ML estimates for known or invented materials (not calculations):

At the ML-DFT (r2SCAN) level, V3Rh (Immm, No. 71) shows a formation energy from the elements of -0.34 eV per atom.
At the ML-DFT (r2SCAN) level, ordered Al0.4Ga0.6 (Fdd2, No. 43) shows a formation energy from the elements of 0.12 eV per atom.
According to ML-DFT (r2SCAN), Ba2CuSe3 (P-4m2, No. 115) has a formation energy from the elements of -1.58 eV per atom.
At the ML-r²SCAN+rVV10 level, Ti(SO4)2·4H2O (Fddd, No. 70) shows a formation energy from the elements of -1.51 eV per atom.
According to ML-r²SCAN+U, MnFe2ReO6 (R3, No. 146) has a formation energy from the elements of -1.69 eV per atom.
At the ML-r²SCAN+rVV10 level, NiPdS4 (P2/m, No. 10) shows a formation energy from the elements of -0.32 eV per atom.
According to ML-r²SCAN+U+rVV10, Zn3(PO4)2·8H2O (C2/m, No. 12) has a formation energy from the elements of -1.48 eV per atom.
At the ML-r²SCANh level, RbY20Ge18Te2 (Cmmm, No. 65) shows a formation energy from the elements of -1.05 eV per atom.
According to ML-r²SCAN+rVV10, ZnCaCuSb2 (Cmc21, No. 36) has a formation energy from the elements of -0.47 eV per atom.
At the ML-r²SCAN+rVV10 level, Ge2FeSe6 (C2/m) shows a formation energy from the elements of -0.23 eV per atom.
At the ML-DFT (r2SCAN) level, Y2NiSb (Amm2, No. 38) shows a formation energy from the elements of -0.83 eV per atom.
According to ML-DFT (r2SCAN), InTiWN2 (Cmcm, No. 63) has a formation energy from the elements of -0.80 eV per atom.